Estimates, from a fitted model

# ML-estimated bandgap [electronvolts]; ML-estimated volume per atom V₀ [Å³]; ML-estimated Debye temperature [K]; ML-estimated coefficient of thermal expansion [10⁻⁶ K⁻¹]
LaYb0.8Al0.2S3 = 1.67 22.9 283 12.6
Zn3GeBi2O8 = 3.07 13.51 326 8.8
K4V2S11 = 1.80 25.1 220 30.1
Sc2Mn3O6 = 3.90 11.91 525 8.9
NaSbTe1.8Se0.2 = 0.64 31.0 167 26.9
Cs4CaSn3Se9 = 2.06 34.6 139 22.6
CsCeCdS3 = 2.67 29.9 192 16.3
In0.9Al0.1As = 0.62 27.3 250 5.3